Estimates, from a fitted model

The room-temperature ML-estimated band gap for Cr1 Fe1 O6 Sc2 is approximately 1.91 electron volts.